Approximate values: calculated results with some random noise added.

For I-42d AgInS2(103) on P21/m ZrSe3(001), approximate r²SCAN+rVV10 with HSE06 band edges gives the electron barrier from ZrSe$_3$ into AgInS$_2$ as 0.06 eV.
Here the electron barrier from PbTiO$_3$ into TiNiSn for F-43m TiNiSn(110) on top of P4mm PbTiO$_3$(100) is given by approximate r²SCAN+rVV10 with HSE06 band edges as -0.04 eV.
In this work, the electron barrier from C into MoO$_3$ for Pnma MoO$_3$(100) on top of Fd-3m C(110) at the approximate r²SCAN+rVV10 with HSE06 band edges level is about -2.47 eV.
The predicted electron barrier from Pb$_2$ZrTiO$_6$ into InGaZnO$_4$ for R3m InGaZnO$_4$(11-20) on top of I4mm Pb$_2$ZrTiO$_6$(110) [perovskite (100)], using approximate r²SCAN+rVV10 with HSE06 band edges, is about -1.7 eV.
The short answer is that the approximate r²SCAN+rVV10 with HSE06 band edges electron barrier from KTbS$_2$ into HfGeO$_4$ for I4$_1$/a HfGeO$_4$(112) on top of R-3m KTbS$_2$(0001) (remark: 4f levels left out) is 0.16 eV.
At the approximate r²SCAN+rVV10 with HSE06 band edges level, the electron barrier from La$_2$SiO$_5$ into GeO$_2$ for P3$_1$21 GeO$_2$(10-11) on top of P2$_1$/c La$_2$SiO$_5$(100) is -2.65 eV.
Checked the approximate r²SCAN+rVV10 with HSE06 band edges electron barrier from Ag$_2$GeS$_3$ into BN for P63/mmc BN(0001) on Cmc21 Ag2GeS3(010) and got 3.08 eV.
The entry for Cmcm CaPtO$_3$(110) on top of Immm CsS(101) records the approximate r²SCAN+rVV10 with HSE06 band edges electron barrier from CsS into CaPtO$_3$ as about 1.1 eV.
Note on I4mm Pb$_2$ZrTiO$_6$(110) [perovskite (100)] on top of I-4 ZnGa$_2$Te$_4$(100): electron barrier from ZnGa$_2$Te$_4$ into Pb$_2$ZrTiO$_6$ with approximate r²SCAN+rVV10 with HSE06 band edges is 1.61 eV.
If approximate r²SCAN+rVV10 with HSE06 band edges is used for Imma SiB$_3$(110) on top of P4$_2$/mmc PtS(110), the resulting electron barrier from PtS into SiB$_3$ is about 0.3 eV.
The approximate r²SCAN+rVV10 with HSE06 band edges data give the electron barrier from GeO$_2$ into TaVO$_5$ for Pnma TaVO5(101) on P42/mnm GeO2(100) as about -0.92 eV.
Note on I4/mmm Sm$_2$O$_2$Te(103) on top of Fd-3m C(100) (remark: 4f levels left out): electron barrier from C into Sm$_2$O$_2$Te with approximate r²SCAN+rVV10 with HSE06 band edges is about -2.85 eV.
Based on approximate r²SCAN+rVV10 with HSE06 band edges, the electron barrier from PbTi$_3$O$_7$ into YOF for R-3m YOF(0001) on top of P2$_1$/m PbTi$_3$O$_7$(001) is estimated at 2.47 eV.
